- CaPt5 (P6/mmm), Pt migration by the vacancy mechanism, path: the easiest: ML-r²SCAN on a learned potential's paths E_mig 1.6 eV
- La₂O₂S(0001)/BP(100) heterojunction: ML-r²SCAN+rVV10 with HSE06 band edges valence band offset (La₂O₂S relative to BP) -2.3 eV
- CoFe₃Li₄O₈ (P1): ML-r2SCAN mh* 4 m0
- Dy6In2C (Fm-3m): ML-r2SCAN shear modulus 43 GPa